In place of calculations or measurements, all entries below give a machine-learned model's estimate of what the named method would yield. Some random noise has been added.

Here the interfacial work of separation (both surfaces relaxed, impurity retained by the one that binds it more strongly) for Bi(0001) on BaO-ended BaTiO3(001) (cubic perovskite structure) with 9.9e14 atoms/cm² of P between them (remark: this method failed a lab check: a work of adhesion's change between two substrates) is given by estimated r2SCAN+rVV10 as about 0.3 J/m².
Applied to an extra B atom between lattice sites at the plane of contact between Ni2In3 and Si(001) (remark: an idealized interface), estimated r2SCAN gives the interfacial segregation energy as -3.2 eV.
Our estimated r2SCAN estimate of the minimum segregation energy (interface minus semiconductor interior, at the most favourable site) for the NiSi2/Si(110) interface with the As-on-Si substitution (remark: an idealized interface) is -0.52 eV.
With estimated r2SCAN, the relaxed work of adhesion for a film of Ag(111) on Ti-ended Mn5Si3-type Ti5Si3(0001) with 12.5 atoms of N per square nanometre at the interface (remark: not checked against measurements) is 0.7 J/m2.
Using estimated HSE06, we find that the pair binding energy (neutral charge states, negative if unbound) for interstitial Sc with Te occupying one O site as its nearest neighbour in HfZrO4 (Pc) is 0.2 eV.
For reference, the estimated HSE06 defect-defect binding energy for Br occupying one Te site as a nearest neighbour of substitutional Sb on the Te site in ZnTe (remark: all defects neutral) is 1.6 eV.
According to estimated r2SCAN+rVV10, the work of separation after relaxation for VSi-ended A15-type V3Si(001) coated with Cu(001), with an amount of Si equivalent to 0.15 ML at the boundary (remark: this method has passed no lab check, and failed one on pairs that react) equals 3.11 J/m².
For an extra Cu atom between lattice sites at an interface site in the amorphous Ga0.7La0.3O1.5/Si(001) stack (remark: an idealized interface; a learned potential made the glass), the best-site segregation energy expected from estimated r2SCAN is -1.06 eV.
Question: For the TiSi/SiGe(110) interface with interstitial Co (remark: an idealized interface), what is the bulk-to-interface transfer energy (dopant energy at the best interface site minus that in the semiconductor) in estimated r2SCAN? Answer: about -2.9 eV.
The estimated r2SCAN functional places the best-site segregation energy for one Zr atom in an interstitial position at the boundary between Si(001) and a film of RhIn (relaxed from COD 1539275) (remark: an idealized interface) at about -3.1 eV.
For Be at a site normally held by Si with interstitial vanadium as its nearest neighbour in Si (Fd-3m), the estimated HSE06 defect-pair binding energy (all species neutral, positive for attraction) is about 2.60 eV.
With exchange and correlation described by estimated r2SCAN, the segregation energy for an interface between FeGe and Ge(110) containing Li at an interstitial site (remark: an idealized interface) is about -0.8 eV.
For the binding energy (drop in energy from two distant neutral defects to one neutral pair) of the 1NN complex of substitutional Mn on the Zn site with a single C atom replacing O in wurtzite ZnO, estimated HSE06 yields about 3.5 eV.
This section concerns the RuAl(110)/TaB(111) (CrB structure) boundary decorated with S at 8.8 atoms per nm² (remark: not checked against measurements), whose interfacial work of separation in estimated r2SCAN is 1.37 J/m².
